Learned estimates of DFT results for possibly hypothetical materials (not first-principles results):

Calculations on AcAlTeO6 in P-31c (T = 300 K) with ML-r2SCAN yield a lattice thermal conductivity without isotope scattering of 8 W m⁻¹ K⁻¹.

Calculations on CaPdIrBr6 in P-31c (at 300 K) with ML-r2SCAN yield a lattice thermal conductivity without isotope scattering of 1.0 W m⁻¹ K⁻¹.

With ML-r2SCAN, we obtain for Zn5Ga6O14 in P-1 (temperature: 300) an isotopically pure average lattice thermal conductivity at 300 K (r2SCAN, BTE) of 13 W m⁻¹ K⁻¹.

Calculations on TiGeO4 in Cmmm with ML-r2SCAN yield an isotopically pure average lattice thermal conductivity at 300 K (r2SCAN, BTE) of 19 W m⁻¹ K⁻¹.